Estimated by a model fitted to DFT

With estimated HSE06, we obtain for the Se_Si-Cu_i pair in silicon a pair binding energy for a Fermi level at the valence band's top of -0.68 eV. Calculations on Sb_N bound to a nearest-neighbour N vacancy in rock-salt TiN with ML-r2SCAN yield a rate-limiting migration barrier of 4.63 eV. Calculations on Ti on In's site next to W on In's site in bixbyite In2O3 with ML-estimated HSE06 yield a binding energy of the pair in charge state +3 of -0.51 eV. Calculations on the As interstitial in the +1 charge state in ZrO2 (monoclinic) with ML-estimated r2SCAN yield a migration energy of 2.56 eV. Calculations on chromium migration by the interstitial mechanism in InP [F-43m] (zinc-blende, charge +3) with estimated HSE06 yield a migration energy of 1.48 eV. Calculations on a Cd_Hf substitution paired with a Ti atom occupying a Hf site in monoclinic HfO2 with surrogate HSE06 (remark: shallow levels aren't counted) yield a charge transition level (-1/-2) below the conduction band minimum of 4.53 eV. With estimated HSE06, we obtain for the first-neighbour pair formed by Ba substituting for Y and one H atom in an interstitial position in cubic Y2O3 [Ia-3] a reaction energy gain for Ba_Y(-1) + H_i(-1) → Ba_Y–H_i(-2) of -0.14 eV. With estimated HSE06, we obtain for one Se atom in place of a host Te atom directly beside the Ti_Cd substitutional defect in zinc-blende CdTe [F-43m] a binding energy (positive if they attract) (between neutral defects) of 0.22 eV. Calculations on Nb on Zn's site next to interstitial vanadium (V, which isn't a vacancy) in zinc-blende ZnS [F-43m] with estimated HSE06 yield a complex binding energy (isolated defects minus complex) for (Nb_Zn-vanadium_i)[+3] formed from Nb_Zn[+1] + vanadium_i[+2] of -0.75 eV. With surrogate HSE06, we obtain for an O atom occupying a N site beside a Ba atom occupying a Si site in sinoite (Si2N2O) an energy gain upon Ba_Si(-2) + O_N(-1) → Ba_Si–O_N(-3) of 0.4 eV. With ML-HSE06, we obtain for Ba on Mo's site next to N on S's site in 2H-MoS2 [P63/mmc] a stabilization energy of the pair in Ba_Mo(-1) + N_S(-1) → Ba_Mo–N_S(-2) of 0.41 eV. With ML-estimated HSE06, we obtain for substitutional Y on the Hf sublattice beside a Hf_O substitution in Hf0.5Zr0.5O2 in hafnia's polar orthorhombic form, with Hf and Zr in alternate (001) planes a binding energy (positive if they attract) (Fermi level at the host's own trapped hole's level) of 0.94 eV. With estimated HSE06, we obtain for interstitial Fe and an extra N atom between lattice sites on neighbouring sites in HfSiO4 [I41/amd] a binding energy (positive if they attract) (Fe_i(+3) + N_i(+2) → Fe_i–N_i(+5)) of -1.67 eV. With ML-estimated HSE06, we obtain for interstitial Be next to interstitial O in 4H-SiC (remark: shallow levels aren't counted) a position of the +2/0 level above the VBM of 1.67 eV. Calculations on a complex of W substituting for La and the Zn-on-Al substitution at nearest-neighbour separation in rhombohedral perovskite LaAlO3 with estimated HSE06 (remark: shallow levels aren't counted) yield a -2/-3 level below the conduction band minimum of 0.2 eV. Calculations on vanadium in an interstitial position next to manganese at the gallium position in GaN with surrogate HSE06 (remark: shallow levels aren't counted) yield a (3+/2+) CTL above the VBM of 0.28 eV.